crystal	symmetry	system	method	remark	result
MoAl₅/SiGe(100)	-	-	ML-r²SCAN with HSE06 band edges	this method failed a lab check	barrier height ΦBn 0.63 eV
monoclinic WNbTaI₆O₅	C2	-	ML-r²SCAN	-	electron effective mass 1.31 m₀
Ti₃Mn/a-Al₂O₃ stack	-	-	ML-r²SCAN	a learned potential made the glass	unrelaxed work of adhesion 3.69 J/m2
amorphous Hf44Y33Zr23 oxide	-	-	ML-r²SCAN	a learned potential made the glass	static dielectric constant ε0 20.5
triclinic MoCu₇Sc₂₄O₄₈	P1	-	ML-r²SCAN+U	-	formation energy -3.15 eV per atom
tetragonal barium orthotellurate (Ba₃TeO₆)	I-42m	-	ML-r²SCAN	-	electron effective mass 0.56 m₀
cubic BiRb₃S₃	P2₁3	-	ML-r²SCAN+rVV10	-	estimated band-gap energy 2.88 eV
cubic GaAgFr₂F₆	Fm-3m	temp. 300 K	ML-r²SCAN	-	lattice thermal conductivity without isotope scattering 1.01 W/(m K)
monoclinic In₂Cu₂Se₃S	C2	point defect P_{S}	ML-r²SCAN with HSE06 band edges	further charges may be stable	charge-state transition level (0/1-) referenced to the VBM 0.18 eV
SrLaNdHfO6	P21	(001) surface	ML-r²SCAN	-	surface energy 1.16 J/m2
amorphous Al61Si24Ti15 oxide	-	-	ML-r²SCAN+rVV10	a learned potential made the glass	ΔEf -3.15 eV per atom
cubic GeTl(111)	Pm-3m	-	ML-r²SCAN	-	surface energy 0.24 J/m2
cubic RuWV₂(111)	Fm-3m	-	ML-r²SCAN	-	surface energy 3.55 J/m2
SrHfO₃–BiScO₃ heterointerface, pseudomorphic on LaScO₃(001)	-	-	an ML model of a dielectric-dependent hybrid + SOC	this method failed a lab check	conduction-band edge of BiScO₃ above that of SrHfO₃ -1.67 eV
triclinic Ga₁₄O₂₀S	P-1	-	ML-r²SCAN	-	formation energy -1.99 eV per atom
hexagonal YCu₅(10-10)/cubic Co(100)	-	-	ML-r²SCAN+rVV10	this method failed a lab check	work of separation (WoS) 3.40 J/m2